Estimated by a model fitted to DFT

hexagonal MoP(10-11) on top of cubic LaB6(111); ML-estimated r²SCAN+rVV10; work of separation 2.2 J/m²
monoclinic NbTe2(20-1) on top of trigonal ZrSe2(0001); ML-estimated r²SCAN+rVV10 (remark: this method failed a lab check: work of separation); work of separation 0.4 J/m²
trigonal La2O3(0001) on top of tetragonal BaHI(001); ML-estimated r²SCAN+rVV10; work of separation 0.3 J/m²
CuAu(101) on In2O3(0001) (corundum structure); ML-estimated r²SCAN+rVV10 (remark: this method failed a lab check: a work of adhesion's change between two substrates); work of separation 1.2 J/m²
Pt3Sn(111) on Ti-ended Ti3AlC2(0001) (312 MAX structure); ML-estimated r²SCAN+rVV10 (remark: this method has passed no lab check, and failed one on pairs that react); work of separation 5 J/m²
orthorhombic ScGe2(021) on top of cubic Ag(110); ML-estimated r²SCAN+rVV10; work of separation 2 J/m²
tetragonal TiAlN2(110) [rock salt (100)] on top of cubic SmRh(111); ML-estimated r²SCAN+rVV10; work of separation 2.3 J/m²
orthorhombic RuB2(001) on top of orthorhombic Sr2Sn(001); ML-estimated r²SCAN+rVV10 (remark: this method failed a lab check: work of separation); work of separation 2.2 J/m²
cubic Na(100) on top of cubic Ta(110); ML-estimated r²SCAN+rVV10; work of separation 1.2 J/m²
cubic TmIn3(110) on top of monoclinic Ga2Se3(010); ML-estimated r²SCAN+rVV10 (remark: this method failed a lab check: work of separation); work of separation 1.3 J/m²
Ta(110) on RuO2(100) (rutile structure); ML-estimated r²SCAN+rVV10 (remark: this method has passed no lab check, and failed one on pairs that react); work of separation 5.2 J/m²
Pm-3m LiTl(111) on Fm-3m Pd(100); ML-estimated r²SCAN+rVV10; work of separation 3 J/m²
R-3m Sb(0001) on P42/mnm IrO2(101); ML-estimated r²SCAN+rVV10; work of separation 1 J/m²
cubic ZnTe(100) on top of SiC(100) (F-43m); ML-estimated r²SCAN+rVV10; work of separation 2.7 J/m²
P63/mmc Ru(10-11) on P6422 TaSi2(10-10); ML-estimated r²SCAN+rVV10; work of separation 4.8 J/m²
P-6m2 MoC(11-20) on Fd-3m C(100); ML-estimated r²SCAN+rVV10 (remark: this method failed a lab check: work of separation); work of separation 4.9 J/m²